Calculated results with some random noise added

According to approximate HSE, a C–H defect pair (C$_{\mathrm{O}}$–H$_{\mathrm{i}}$) in alpha-aluminum(III) oxide in R-3c has a binding energy (positive if they attract) (C_O(0) + H_i(+1) → C_O–H_i(+1)) of 1.14 eV.
At the approximate HSE level, a Be–H defect pair (Be$_{\mathrm{Al}}$–H$_{\mathrm{i}}$) in 2H-aluminium nitride shows a binding energy (positive if they attract) (Be_Al(-1) + H_i(-1) → Be_Al–H_i(-2)) of -0.4 eV.
At the approximate HSE level, a Cd–H defect pair (Cd$_{\mathrm{Ga}}$–H$_{\mathrm{i}}$) in zincblende gallium monophosphide in F-43m shows a binding energy (positive if they attract) (Cd_Ga(-1) + H_i(+1) → Cd_Ga–H_i(0)) of 1.15 eV.
At the approximate HSE level, a Te–vacancy defect pair (Te$_{\mathrm{Sb}}$–Vac$_{\mathrm{Ga}}$) in zincblende gallium(III) antimonide shows a binding energy (positive if they attract) (between neutral defects) of 0.89 eV.
At the approximate HSE level, F on O's site next to a vacancy of O in HfSiO4 in I41/amd (remark: the host may rearrange around F_O(-1)) shows a binding energy (positive if they attract) (F_O(-1) + v_O(0) → F_O–v_O(-1)) of 0.02 eV.
According to approximate HSE, Cl on S's site next to Cl on S's site in 2H-WS2 in P63/mmc has a binding energy (positive if they attract) (Cl_S(0) + Cl_S(0) + e⁻ → Cl_S–Cl_S(-1)) of 0.48 eV.
According to approximate HSE, a Be–Fe defect pair (Be$_{\mathrm{Ga}}$–Fe$_{\mathrm{Ga}}$) in wurtzite gallium mononitride in P6$_{3}$mc has a binding energy (positive if they attract) (between neutral defects) of -0.14 eV.
According to approximate HSE, a Si-vacancy complex (Si$_{\mathrm{C}}$–Vac$_{\mathrm{C}}$) in diamond (carbon) has a binding energy (positive if they attract) (between neutral defects) of 4.51 eV.